| Formula | Symmetry | Case | Theory | Remark | Result |
|---|---|---|---|---|---|
| antifluorite Na$_{2}$Te(110)/cubic InSb(110) stack | - | - | ML-r2SCAN+rVV10 with HSE06 band edges | - | E$_{v}$(Na$_{2}$Te) - E$_{v}$(InSb) -1.59 eV |
| tetragonal NiCu$_{2}$N (221) surface | P4/mmm | - | ML-r2SCAN | - | specific surface energy 1.19 J/m² |
| hexagonal TlSc$_{4}$Te$_{3}$ | P6$_{3}$/mmc | - | ML-r2SCAN | - | formation energy per atom -1.08 eV/atom |
| amorphous Y0.7Ti0.3O1.2N0.3 on monolayer MoTe2 | - | - | ML-r2SCAN with hybrid band edges | a learned potential made the glass; this method failed a lab check | E$_{c}$(Y$_{0.7}$Ti$_{0.3}$O$_{1.2}$N$_{0.3}$) - E$_{c}$(MoTe$_{2}$) 2.19 eV |
| orthorhombic Al$_{3}$ScAs$_{4}$ | Cmmm | - | ML-r2SCAN | - | predicted VBM–CBM gap 0.00 eV |
| tetragonal AuI(001)/tetragonal Si$_{3}$Ge(210) [diamond structure (310)] | - | - | ML-r2SCAN+rVV10 | this method failed a lab check | work of separation 0.34 J/m² |
| cubic YAuSn | F$\bar{4}$3m | - | ML-HSE06 | - | ε$_{∞}$ 18.0 |
| hexagonal Ti$_{3}$Co$_{2}$In$_{3}$ | P$\bar{6}$2m | - | ML-r2SCAN | - | K$_{0}$ 121 GPa |
| rhombohedral Bi$_{2}$S$_{3}$ | R$\bar{3}$m | - | ML-r2SCAN+rVV10 | without LO-TO splitting | highest-frequency Γ mode without LO–TO splitting 270 cm-1 |
| hexagonal Ni$_{6}$Si$_{2}$B | P$\bar{6}$2m | - | ML-PBEsol | - | ρ(300 K) 16.7 micro-ohm cm |
| tetragonal Na$_{11}$LiCr$_{4}$O$_{16}$ | I$\bar{4}$2m | - | ML-r2SCAN+U | - | effective mass of electrons 14.0 m₀ |
| In$_{0.25}$Ga$_{0.75}$As$_{0.6875}$N$_{0.3125}$/In$_{0.5}$Al$_{0.4375}$Ga$_{0.0625}$As heterojunction grown on InP(001) | - | - | ML-HSE06 with spin–orbit coupling | this method failed a lab check | E$_{v}$(In$_{0.25}$Ga$_{0.75}$As$_{0.6875}$N$_{0.3125}$) - E$_{v}$(In$_{0.5}$Al$_{0.4375}$Ga$_{0.0625}$As) 0.28 eV |
| monoclinic ScTi$_{4}$Se$_{8}$ | C2 | - | ML-r2SCAN, quasi-harmonic to first order | - | α$_{V}$/3 at room temperature (r2SCAN) 11.9 ×10⁻⁶ K⁻¹ |
| BaLaCr6Fe2O17 | Cccm | - | ML-r2SCAN+U | - | formation energy per atom -2.31 eV/atom |
| triclinic Na$_{2}$Ca$_{9}$Te$_{3}$H$_{2}$O$_{8}$ | P$\bar{1}$ | - | ML-r2SCAN | - | K$_{0}$ 47.9 GPa |
| monoclinic Rb$_{3}$InU$_{2}$Te$_{6}$ | C2/m | - | ML-HSE06 | - | predicted VBM–CBM gap 0.55 eV |
| Ga$_{0.5625}$Al$_{0.4375}$As/GaAs$_{0.8125}$P$_{0.0625}$Sb$_{0.125}$ heterojunction grown on GaAs(001) | - | - | ML-HSE06 with spin–orbit coupling | this method failed a lab check | E$_{c}$(GaAs$_{0.8125}$P$_{0.0625}$Sb$_{0.125}$) - E$_{c}$(Al$_{0.4375}$Ga$_{0.5625}$As) -0.35 eV |
| monoclinic V$_{2}$O$_{3}$(SeO$_{3}$)$_{2}$ | P2$_{1}$/c | Mo on the vanadium site ($\mathrm{Mo_{V}}$) | ML-DD-RSH-CAM | further charges may be stable | E(0/+) - E$_{VBM}$ 2.45 eV |
| orthorhombic NaCuTiS$_{3}$ | Pnma | F on the S site ($\mathrm{F_{S}}$) | ML-HSE06 | further charges may be stable | E(0/+) - E$_{VBM}$ 0.73 eV |
| tetragonal Sm$_{2}$O$_{2}$Te(101)/rhombohedral MoS$_{2}$(0001) stack | - | - | ML-r2SCAN+rVV10 with HSE06 band edges | 4f levels left out | E$_{v}$(Sm$_{2}$O$_{2}$Te) - E$_{v}$(MoS$_{2}$) 0.95 eV |
| Ba/Ti/Hf-doped SiO2 glass (7 cation % Ba, 6 cation % Ti and 4 cation % Hf) | - | - | ML-r2SCAN+rVV10 | a learned potential made the glass | mass per unit volume 2.78 g/cm3 |
| trigonal V$_{3}$Al$_{2}$W$_{4}$ | P3m1 | - | ML-r2SCAN | - | predicted VBM–CBM gap 0.00 eV |
| cubic MgZrAgAu | F$\bar{4}$3m | neutral Mg vacancy ($\mathrm{V_{Mg}}$), Mg-rich | ML-r2SCAN | - | defect formation energy 1.58 eV |
| Na14GePd7Se8S8 | P4/nmm | - | ML-G0W0 with spin-orbit coupling | - | predicted VBM–CBM gap 1.59 eV |